Predictions of a model fitted to DFT for known or invented materials (not first-principles results).

formula & space group & theory & estimated energy band gap [eV] \\
\hline
Co$_{4}$IrPt$_{2}$Zn & #166 & ML-r2SCAN meta-GGA & 0.0 \\
V$_{10}$Zn$_{9}$Mo$_{5}$Pt$_{6}$W$_{5}$ & #1 & ML-r2SCAN meta-GGA & 0.0 \\